67.4ZnO·16.6SiO<sub>2</sub>·12.4SnO<sub>2</sub>·3.6In<sub>2</sub>O<sub>3</sub> glass; ML-r²SCAN (remark: a learned potential made the glass); static relative permittivity ε<sub>r</sub> 12